Surrogate-model predictions

| Compound | Space group | Case | Functional | Result |
|---|---|---|---|---|
| tetragonal O3SrTi | I4/mcm | Sc dopant on a Sr site neighboring a Sb dopant on a Sr site | surrogate hybrid DFT (HSE06) | binding energy (positive if they attract) (Sb_Sr(-1) + Sc_Sr(+1) → Sb_Sr–Sc_Sr(0)) 0.14 eV |
| rutile O2Sn | - | La dopant on a Sn site neighboring a Ga dopant on a Sn site | surrogate hybrid DFT (HSE06) | binding energy (positive if they attract) (Fermi level at the conduction band's bottom) -0.18 eV |
| monoclinic HfO2 | - | Na interstitial defect neighboring an Al dopant on a Hf site | estimated hybrid DFT (HSE06) | binding energy (positive if they attract) (Al_Hf(0) + Na_i(+1) → Al_Hf–Na_i(+1)) 0.84 eV |
| monoclinic ZrO2 | P21/c | Sc on Zr's site next to interstitial Be | ML-hybrid DFT (HSE06) | binding energy (positive if they attract) (between neutral defects) 3.84 eV |
| diamond cubic Si | - | Cl interstitial defect neighboring substitutional Pt | ML-hybrid DFT (HSE06) | binding energy (positive if they attract) (Fermi level at the conduction band's bottom) 1.37 eV |
| fluorite CaF2 | - | Co interstitial defect neighboring a Si dopant on a Ca site | ML-hybrid DFT (HSE06) | binding energy (positive if they attract) (between neutral defects) 1.62 eV |
| wurtzite AlN | - | missing Al atom neighboring a Sn dopant on an Al site | ML-predicted hybrid DFT (HSE06) | binding energy (positive if they attract) (Fermi level at the conduction band's bottom) -0.3 eV |
| zinc-blende BN | - | Sb dopant on a B site neighboring a Hf dopant on a B site | ML-estimated hybrid DFT (HSE06) | binding energy (positive if they attract) (Hf_B(+1) + Sb_B(+2) → Hf_B–Sb_B(+3)) -1.29 eV |
| wurtzite GaN | P6_3mc | Si dopant on a N site neighboring a Nb dopant on a Ga site | estimated hybrid DFT (HSE06) | binding energy (positive if they attract) (between neutral defects) 2.28 eV |
| cubic AsGa | - | As self-interstitial neighboring a Ba dopant on a Ga site | surrogate hybrid DFT (HSE06) | binding energy (positive if they attract) (Ba_Ga(-1) + As_i(+1) → Ba_Ga–As_i(0)) 0.75 eV |
| alpha-quartz O2Si | P3_221 | C interstitial defect neighboring a C dopant on a Si site | ML-predicted hybrid DFT (HSE06) | binding energy (positive if they attract) (C_Si(0) + C_i(-2) → C_Si–C_i(-2)) 1.95 eV |
| GaInO4Zn | P2/m | Mn dopant on an In site neighboring a Li dopant on a Zn site, compositionally ordered alloy | ML-predicted hybrid DFT (HSE06) | binding energy (positive if they attract) (Li_Zn(0) + Mn_In(+1) → Li_Zn–Mn_In(+1)) 0.46 eV |
| 3C-SiC | F-43m | N on Si's site next to Te on Si's site | ML-predicted hybrid DFT (HSE06) | binding energy (positive if they attract) (between neutral defects) 1.1 eV |
| beta-N4Si3 | - | H interstitial defect neighboring a Sb dopant on a Si site | ML-predicted hybrid DFT (HSE06) | binding energy (positive if they attract) (Sb_Si(+1) + H_i(+1) → Sb_Si–H_i(+2)) -0.68 eV |
| diamond-cubic Ge | Fd-3m | substitutional N neighboring substitutional Ba | ML-hybrid DFT (HSE06) | binding energy (positive if they attract) (Fermi level at mid-gap) 2.37 eV |
| argutite (GeO2) | - | Si dopant on an O site neighboring a Lu dopant on a Ge site | ML-estimated hybrid DFT (HSE06) | binding energy (positive if they attract) (Lu_Ge(-1) + Si_O(+2) → Lu_Ge–Si_O(+1)) 1.45 eV |
| beta-Ga2O3 | - | Na dopant on a Ga site neighboring an Al dopant on a Ga site | ML-predicted hybrid DFT (HSE06) | binding energy (positive if they attract) (Al_Ga(0) + Na_Ga(+1) → Al_Ga–Na_Ga(+1)) 0.15 eV |
| α-OSn | - | Fe interstitial defect neighboring a K dopant on a Sn site | surrogate hybrid DFT (HSE06) | binding energy (positive if they attract) (K_Sn(-1) + Fe_i(+2) → K_Sn–Fe_i(+1)) 0.72 eV |
| zinc-blende SiGe | F-43m | C on Ge's site next to Hf on Si's site, an ordered alloy | ML-estimated hybrid DFT (HSE06) | binding energy (positive if they attract) (C_Ge(0) + Hf_Si(0) → C_Ge–Hf_Si(0)) 0.61 eV |
| zinc-blende InP | - | Ti dopant on an In site neighboring an As dopant on a P site | ML-predicted hybrid DFT (HSE06) | binding energy (positive if they attract) (As_P(0) + Ti_In(+1) → As_P–Ti_In(+1)) 0.08 eV |
| alpha-Al2O3 | R-3c | Co interstitial defect neighboring an As dopant on an Al site | ML-estimated hybrid DFT (HSE06) | binding energy (positive if they attract) (As_Al(+1) + Co_i(+1) → As_Al–Co_i(+2)) 0.22 eV |
| cubic AsB | - | Ga dopant on an As site neighboring a C dopant on an As site | estimated hybrid DFT (HSE06) | binding energy (positive if they attract) (between neutral defects) 0.32 eV |
| CuAu-I ordered InGaAs2 | P-4m2 | Be on In's site next to interstitial Cl, an ordered alloy | ML-predicted hybrid DFT (HSE06) | binding energy (positive if they attract) (Fermi level at the conduction band's bottom) 0.42 eV |
| bixbyite In2O3 | Ia-3 | Cu interstitial defect neighboring a C dopant on an O site | surrogate hybrid DFT (HSE06) | binding energy (positive if they attract) (Fermi level at the host's own trapped hole's level) -3.65 eV |
| zinc-blende GaP | F-43m | missing Ga atom neighboring a Ca dopant on a Ga site | ML-estimated hybrid DFT (HSE06) | binding energy (positive if they attract) (Ca_Ga(-1) + v_Ga(0) + h⁺ → Ca_Ga–v_Ga(0)) 1.33 eV |
| B1 MgO | - | Y dopant on a Mg site neighboring a Ti dopant on a Mg site | ML-hybrid DFT (HSE06) | binding energy (positive if they attract) (Ti_Mg(+1) + Y_Mg(+1) → Ti_Mg–Y_Mg(+2)) -0.36 eV |
| cubic GaSb | - | Cu interstitial defect neighboring a Zn dopant on a Ga site | ML-hybrid DFT (HSE06) | binding energy (positive if they attract) (Zn_Ga(-1) + Cu_i(+1) → Zn_Ga–Cu_i(0)) 0.36 eV |
| wurtzite OZn | - | O self-interstitial neighboring a Ni interstitial defect | ML-estimated hybrid DFT (HSE06) | binding energy (positive if they attract) (between neutral defects) 0.47 eV |
| 2H-MoS2 | - | Ta dopant on a Mo site neighboring a Ta dopant on a Mo site | surrogate hybrid DFT (HSE06) | binding energy (positive if they attract) (Fermi level at the valence band's top) -0.18 eV |
| cubic O3Y2 | - | Ni interstitial defect neighboring a Sn dopant on an Y site | estimated hybrid DFT (HSE06) | binding energy (positive if they attract) (Sn_Y(-1) + Ni_i(-1) → Sn_Y–Ni_i(-2)) 0.88 eV |
| hexagonal La2O3 | P-3m1 | C on O's site next to interstitial Na | ML-hybrid DFT (HSE06) | binding energy (positive if they attract) (C_O(+2) + Na_i(+1) → C_O–Na_i(+3)) -0.05 eV |
| ordered Hf0.5Zr0.5O2 | Pc | S dopant on an O site neighboring a Ca dopant on a Hf site, compositionally ordered alloy | ML-predicted hybrid DFT (HSE06) | binding energy (positive if they attract) (Ca_Hf(0) + S_O(+6) → Ca_Hf–S_O(+6)) 2.28 eV |